melt-quenched amorphous SiBYON (17.3 at.% Si, 16.9 at.% B, 4.2 at.% Y, 51.7 at.% O and 9.8 at.% N) by ML-r2SCAN+rVV10 (remark: a learned potential made the glass) -> mass per unit volume 2.59 g/cc